# Approximate values from a learned model for materials that may not exist (not simulated directly)

ML-r2SCAN and r2SCAN+rVV10 gives TlAgThSe3 (space group Cmcm) an optical permittivity ε_opt of 7.79.
ML-HSE06, on the structure from r2SCAN+rVV10 gives orthorhombic HgLiCl₃ (space group Cmc2₁) an ion-clamped dielectric constant from the HSE06 hybrid functional of 3.38.
ML-r2SCAN gives Ag2CdSiSe4 (space group Pmn21) an electronic dielectric permittivity ε_el (r2SCAN meta-GGA) of 6.93.
ML-r2SCAN predicts that orthorhombic ordered Sb₂Te₀.₅Se₂.₅ (space group Pmn2₁) has an electronic dielectric permittivity ε_el (r2SCAN meta-GGA) of 19.1.
ML-r2SCAN predicts that monoclinic NReO₆ (space group P2₁/m) has an electronic dielectric permittivity ε_el (r2SCAN meta-GGA) of 3.10.
ML-r2SCAN predicts that CuAlTeS (space group P-1) has an electronic dielectric permittivity ε_el (r2SCAN meta-GGA) of 7.24.
ML-HSE06 gives trigonal W₂VKO₈ (space group P3̄m1) an optical permittivity ε_opt of 3.03.
ML-HSE06 predicts that TlGd2InS4 (space group Cmcm) has an optical permittivity ε_opt of 7.16.